{"formula": "TaZr/ZrO2 interface, with 7 interfacial O atoms per nm²", "xc": "ML-DFT-r2SCAN", "remark": "a learned potential made the glass", "unrelaxed work of separation [J/m²]": 3.1}
{"formula": "Au3Hf/HfSiO4 interface, with 7 interfacial O atoms per nm²", "xc": "ML-DFT-r2SCAN", "remark": "a learned potential made the glass", "unrelaxed work of separation [J/m²]": 2.9}
{"formula": "crystalline HfWC2/SiO2 interface", "xc": "ML-DFT-r2SCAN", "remark": "a learned potential made the glass", "unrelaxed work of separation [J/m²]": 1.1}
{"formula": "crystalline Ni3Sr/HfO2 interface, with 7 interfacial O atoms per nm²", "xc": "ML-DFT-r2SCAN", "remark": "a learned potential made the glass", "unrelaxed work of separation [J/m²]": 3.0}
{"formula": "crystalline Mo/HfSiO4 interface, with 7 interfacial O atoms per nm²", "xc": "ML-DFT-r2SCAN", "remark": "a learned potential made the glass", "unrelaxed work of separation [J/m²]": 1.1}
{"formula": "Zn/HfSiO4 interface", "xc": "ML-DFT-r2SCAN", "remark": "a learned potential made the glass", "unrelaxed work of separation [J/m²]": 0.5}
{"formula": "crystalline Nb3Mo on amorphous Al2O3 with 7 O/nm² between them", "xc": "ML-DFT-r2SCAN", "remark": "a learned potential made the glass", "unrelaxed work of separation [J/m²]": 2.0}
{"formula": "Ta3W on amorphous Al2O3", "xc": "ML-DFT-r2SCAN", "remark": "a learned potential made the glass", "unrelaxed work of separation [J/m²]": 3.1}
{"formula": "Ir3Zr/HfSiO4 interface", "xc": "ML-DFT-r2SCAN", "remark": "a learned potential made the glass", "unrelaxed work of separation [J/m²]": 1.8}
{"formula": "Ag3Nb/SiO2 interface", "xc": "ML-DFT-r2SCAN", "remark": "a learned potential made the glass", "unrelaxed work of separation [J/m²]": 0.2}
{"formula": "Co3Ga/ZrO2 interface, with 2 interfacial O atoms per nm²", "xc": "ML-DFT-r2SCAN", "remark": "a learned potential made the glass", "unrelaxed work of separation [J/m²]": 2.0}
{"formula": "crystalline Zr3Ta/ZrO2 interface, with 2 interfacial O atoms per nm²", "xc": "ML-DFT-r2SCAN", "remark": "a learned potential made the glass", "unrelaxed work of separation [J/m²]": 4.1}
{"formula": "largely disordered Hf3Lu/ZrO2 interface", "xc": "ML-DFT-r2SCAN", "remark": "a learned potential made the glass", "unrelaxed work of separation [J/m²]": 5.0}
{"formula": "crystalline PtSrN2 on amorphous Al2O3 with 7 O/nm² between them", "xc": "ML-DFT-r2SCAN", "remark": "a learned potential made the glass", "unrelaxed work of separation [J/m²]": 2.4}
{"formula": "crystalline ReN/Al2O3 interface", "xc": "ML-DFT-r2SCAN", "remark": "a learned potential made the glass", "unrelaxed work of separation [J/m²]": 1.6}
{"formula": "crystalline Nb3LaN4/HfO2 interface", "xc": "ML-DFT-r2SCAN", "remark": "a learned potential made the glass", "unrelaxed work of separation [J/m²]": 2.1}